Surrogate-model predictions

Calculations on hexagonal Pd₂Ge(112̄1) on rhombohedral MoS₂(0001) with ML-estimated r2SCAN+rVV10 (remark: this method failed a lab check: work of separation) yield a work of separation per unit area of 0.6 J/m². With ML-estimated r2SCAN+rVV10, we obtain for I-42m Cu2HgGeS4(001) on I4/m Ba2CaWO6(110) a work of separation per unit area of 0.9 J/m². With ML-estimated r2SCAN+rVV10, we obtain for antifluorite Ir₂P(111) on tetragonal Ga₂Te₅(100) (remark: this method failed a lab check: work of separation) a work of separation per unit area of 1.8 J/m². With ML-estimated r2SCAN+rVV10, we obtain for P-6m2 WN(0001) on P63/mmc Sr(10-10) a work of separation per unit area of 4.2 J/m².